Approximate values: calculated results with some random noise added.

The approximate r2SCAN functional places the energy of an interstitial in bulk Si relative to the main interface site for F_i at the Ge/Si(111) heterointerface (incorporated dose: 1.95x10^14 at/cm2) (remark: another sort of site lies lower) at 0.01 eV.
Going by approximate HSE06 (VASP, unrelaxed), the change in electron Schottky barrier height for Se for Si in the film (site 1, with 3 Ge and 1 Si as neighbours) at a contact of amorphous Ti0.50(Si,Ge)0.50 on Si0.5Ge0.5, wide sample 1 should be about -0.30 eV.
Result for aluminum-vacancy-assisted migration of aluminum-site ruthenium in aluminum, approximate r2SCAN level, 3D migration energy barrier Em: 2.1 eV.
With exchange and correlation described by approximate r2SCAN, the segregation energy from bulk Ge for aluminum replacing germanium or silicon at the interface between the Ge layer and the Si0.25Ge0.75(001) substrate (incorporated dose: 1.59x10^14 at/cm2) (remark: the alloy is an ordered stand-in) is about -0.01 eV.
For reference, the approximate r2SCAN with HSE06 band edges Schottky barrier to the valence band for YC2 on diamond(110) (remark: this method failed its lab check) is about 1.3 eV.
